Within ML-r²SCAN+U, CrCuSnRu2O10 (No. 8) is found to have an enthalpy of formation of -1.36 eV atom⁻¹.
Gd3Ru4Si12 (Cmce) was studied in ML-DFT-r2SCAN, where its enthalpy of formation equals -0.67 eV atom⁻¹.